Machine-learning estimates, not calculations

Formula  Space group  Case  Functional  Remark  Result
baddeleyite-type HfO2  -  Se–vacancy complex (Se_O–V_Hf)  ML-predicted hybrid DFT (HSE06)  -  binding energy (positive if they attract) (Fermi level at the conduction band's bottom) 1.85 eV
alpha-quartz SiO2  P3221  C on O's site next to interstitial N  ML-estimated hybrid DFT (HSE06)  shallow levels aren't counted  transition level below conduction band (+2/+1) 6.8 eV